Estimated by a model fitted to DFT

- tetragonal Nb₄N₅ (001)/orthorhombic PdF₄ (100): ML-predicted r2SCAN+rVV10 (remark: this method failed a lab check: work of separation) work of separation 4.88 J/m²
- Fm-3m TaN(100) on I4/m Ga2Te5(101): ML-predicted r2SCAN+rVV10 (remark: this method failed a lab check: work of separation) work of separation 1.06 J/m²
- cubic Co₂MnSn (100)/monoclinic MoTe₂ (001): ML-predicted r2SCAN+rVV10 work of separation 1.77 J/m²
- cubic Nb₃Au (100)/tetragonal MgGeP₂ (001): ML-predicted r2SCAN+rVV10 (remark: this method failed a lab check: work of separation) work of separation 3.39 J/m²
- cubic Ac (100)/tetragonal InGaAs₂ (112) [zincblende (110)]: ML-predicted r2SCAN+rVV10 (remark: this method failed a lab check: work of separation) work of separation 1.73 J/m²
- cubic NdPt₂ (111)/rhombohedral Al₂O₃ (0001): ML-predicted r2SCAN+rVV10 (remark: this method failed a lab check: work of separation) work of separation 2.4 J/m²
- cubic PdSb₂ (110)/trigonal SnS₂ (0001): ML-predicted r2SCAN+rVV10 (remark: this method failed a lab check: work of separation) work of separation 0.54 J/m²
- orthorhombic WP₂ (010)/cubic Nb (100): ML-predicted r2SCAN+rVV10 work of separation 4.78 J/m²
- cubic HoMg (100)/tetragonal TiAl (101): ML-predicted r2SCAN+rVV10 work of separation 2.56 J/m²
- cubic PrPt₂ (110)/cubic ZnSe (110): ML-predicted r2SCAN+rVV10 (remark: this method failed a lab check: work of separation) work of separation 1.56 J/m²
- tetragonal TaO₂ (101)/orthorhombic InVO₄ (010): ML-predicted r2SCAN+rVV10 (remark: this method failed a lab check: work of separation) work of separation 1.61 J/m²
- cubic Pd (111)/hexagonal ScTe (101̄1): ML-predicted r2SCAN+rVV10 work of separation 3.63 J/m²
- I4/mcm Ta2B(211) on Pm-3m LaPd3(100): ML-predicted r2SCAN+rVV10 work of separation 4.21 J/m²
- hexagonal V₂AlC (0001)/cubic Co₂MnSn (111): ML-predicted r2SCAN+rVV10 work of separation 5.2 J/m²
- I4/mmm Gd2BiO2(001) on Pm-3m HfRu(100): ML-predicted r2SCAN+rVV10 work of separation 3.45 J/m²
- WC-terminated W₂C (110) (ζ-Fe2N type)–Sb (0001) interface: ML-predicted r2SCAN+rVV10 (remark: this method has passed no lab check, and failed one on pairs that react) work of separation 2.09 J/m²
- hexagonal Ru₂B₃ (101̄0)/orthorhombic LaRh (010): ML-predicted r2SCAN+rVV10 work of separation 2.96 J/m²
- rhombohedral CuInO₂ (011̄2)/orthorhombic FeP₂ (101): ML-predicted r2SCAN+rVV10 work of separation 1.42 J/m²
- I4/mmm Th2N2Te(103) on Fd-3m CoAl2O4(110): ML-predicted r2SCAN+rVV10 work of separation 1.58 J/m²
- rhombohedral LaCuO₃ (101̄4)/cubic SrTl (110): ML-predicted r2SCAN+rVV10 work of separation 3.18 J/m²
- rhombohedral HgIn (101̄4)/SiC (110) (F4̄3m): ML-predicted r2SCAN+rVV10 (remark: this method failed a lab check: work of separation) work of separation 1.66 J/m²
- trigonal Co₂AlSi₂ (0001)/orthorhombic SrZnO₂ (001): ML-predicted r2SCAN+rVV10 (remark: this method failed a lab check: work of separation) work of separation 1.77 J/m²
- P63/mmc Re(0001) on Pm-3m PbTiO3(100): ML-predicted r2SCAN+rVV10 (remark: this method failed a lab check: work of separation) work of separation 1.96 J/m²
- Fm-3m NaF(100) on R-3m RbTbSe2(0001): ML-predicted r2SCAN+rVV10 work of separation 0.15 J/m²
- tetragonal Zr₅Te₄ (110)/cubic NdCd (100): ML-predicted r2SCAN+rVV10 work of separation 1.62 J/m²
- BaO (110) (rock salt type)–K (110) interface: ML-predicted r2SCAN+rVV10 (remark: this method failed a lab check: a work of adhesion's change between two substrates) work of separation 0.58 J/m²
- cubic K₂S (110)/trigonal PbSb₂O₆ (101̄1): ML-predicted r2SCAN+rVV10 work of separation 1.2 J/m²
- cubic Co (100)/cubic CoSi (110): ML-predicted r2SCAN+rVV10 work of separation 3.9 J/m²
- cubic Au (110)/monoclinic TiS₃ (001): ML-predicted r2SCAN+rVV10 (remark: this method failed a lab check: work of separation) work of separation 0.78 J/m²
- cubic V (110)/cubic Lu₂Sn₂O₇ (110): ML-predicted r2SCAN+rVV10 (remark: this method failed a lab check: work of separation) work of separation 2.6 J/m²
- tetragonal TiAl (001)/cubic Co₂FeGa (100): ML-predicted r2SCAN+rVV10 work of separation 5.84 J/m²
- cubic Ni (111)/tetragonal Fe₂B (001): ML-predicted r2SCAN+rVV10 work of separation 4.43 J/m²